Estimates, from a fitted model

For each compound: ML-estimated enthalpy of formation from the elements [eV/at.]; ML-estimated melting point [K]; ML-estimated thermal conductivity [W m⁻¹ K⁻¹]; ML-estimated Debye temperature [K]
Pb3Sc4 (No. 220) = -0.59 1573 1.81 230
RuNb3 = -0.23 2203 32.3 390
BiSe2 = -0.26 925 1.05 150
AgCs2Br3 = -1.58 706 0.314 110
FeCrVO7 = -1.89 1090 2.67 370
Rb2SeI6 = -0.72 686 0.458 110
GdPbBr5 = -1.62 779 0.448 130
Ca3Ge4 = -0.57 1263 9.0 320